Estimated by a model fitted to DFT

β-gallium sesquioxide, complex of interstitial beryllium and oxygen-site carbon by estimated HSE → pairing energy (positive if bound) for C$_{\mathrm{O}}^{×}$ + Be$_{\mathrm{i}}^{••}$ -> (C$_{\mathrm{O}}$–Be$_{\mathrm{i}}$)$^{••}$ 0.23 eV
ZrSiO$_{4}$ (zirconium(IV) silicate) in I4$_{1}$/amd, migration of the zinc interstitial, zircon-type, q = 0 by ML-HSE → migration barrier 0.38 eV